Estimates for ideal, clean interfaces

* ZnTe(111)A on an Au2O3(110) substrate: surrogate r²SCAN+rVV10 work of separation 2.24 J/m²
* HfMo2(111) on a RuTe2(100) substrate: surrogate r²SCAN+rVV10 (remark: this method failed a lab check: work of separation) work of separation 2.88 J/m²
* rutile-structured SnO2(110) covered by Li(110): surrogate r²SCAN+rVV10 (remark: this method failed a lab check: a work of adhesion's change between two substrates) work of separation 2.66 J/m²
* Hf2Si(101) on a Ti3AlC2(0001) substrate: surrogate r²SCAN+rVV10 work of separation 3.73 J/m²
* scheelite-structured BaWO4(001) covered by Pb(001): surrogate r²SCAN+rVV10 (remark: this method failed a lab check: a work of adhesion's change between two substrates) work of separation 0.31 J/m²
* Cs(111) on a BaAgSb(0001) substrate: surrogate r²SCAN+rVV10 (remark: this method failed a lab check: work of separation) work of separation 0.52 J/m²
* P42/mnm SnO2(101) on Cmc21 Mg2PN3(100): surrogate r²SCAN+rVV10 work of separation 2.43 J/m²
* litharge-structured SnO(001) covered by Re(0001): surrogate r²SCAN+rVV10 (remark: this method failed a lab check: a work of adhesion's change between two substrates) work of separation 1.62 J/m²
* P63/mmc Cd(10-10) on Fd-3m Si(110): surrogate r²SCAN+rVV10 (remark: this method failed a lab check: work of separation) work of separation 1.6 J/m²
* W2C(010) on a tetragonal HfO2(100) substrate: surrogate r²SCAN+rVV10 (remark: this method failed a lab check: work of separation) work of separation 2.53 J/m²
* Pmn21 AgCu2PS4(010) on Pnma GeSe(100): surrogate r²SCAN+rVV10 work of separation 0.33 J/m²
* TaNi3(001) on an YGe3(001) substrate: surrogate r²SCAN+rVV10 work of separation 3.27 J/m²
* In(001) on a BaSnO3(100) substrate: surrogate r²SCAN+rVV10 (remark: this method failed a lab check: work of separation) work of separation 1.33 J/m²
* P4/nmm ZrS(001) on Fd-3m ZnGa2O4(100): surrogate r²SCAN+rVV10 (remark: this method failed a lab check: work of separation) work of separation 1.93 J/m²
* Ni2B(211) on an YAg(100) substrate: surrogate r²SCAN+rVV10 work of separation 4.25 J/m²
* TiSe(10-10) on a FeNi(001) substrate: surrogate r²SCAN+rVV10 work of separation 2.8 J/m²
* ZrTe2(0001) on a Ba2ZnN2(101) substrate: surrogate r²SCAN+rVV10 (remark: this method failed a lab check: work of separation) work of separation 0.59 J/m²
* BaMoO3(100) on a PbZrO3(001) substrate: surrogate r²SCAN+rVV10 (remark: this method failed a lab check: work of separation) work of separation 2.48 J/m²
* Pm-3m PrCd(100) on P-3m1 Ho2O2Se(01-11): surrogate r²SCAN+rVV10 (remark: this method failed a lab check: work of separation) work of separation 1.83 J/m²
* P(010) on a CdO(100) substrate: surrogate r²SCAN+rVV10 work of separation 0.55 J/m²
* Cu2SnTe3(010) on a CuGaS2(110) substrate: surrogate r²SCAN+rVV10 (remark: this method failed a lab check: work of separation) work of separation 0.39 J/m²
* I4/mmm WSi2(001) on R-3m Y2C(10-14): surrogate r²SCAN+rVV10 work of separation 3.2 J/m²
* LaBO3(101) on a HfO2(001) [Pbca] substrate: surrogate r²SCAN+rVV10 work of separation 1.25 J/m²
* Cu3Al(021) on a Hf3Ge2(111) substrate: surrogate r²SCAN+rVV10 work of separation 3.02 J/m²